Properties predicted by machine learning for possibly hypothetical materials (not simulated directly).

ML-r²SCAN run on Rh3Se8/β-Ga2O3 (-201) contact finished: interfacial energy γ = 1.48 J/m^2